Machine-learning estimates, not calculations

surrogate r²SCAN+rVV10 predicts that A15 Nb3Au(100) on a tetragonal CaMoO4(001) substrate (remark: this method failed a lab check: work of separation) has a separation work of 2.1 J m⁻².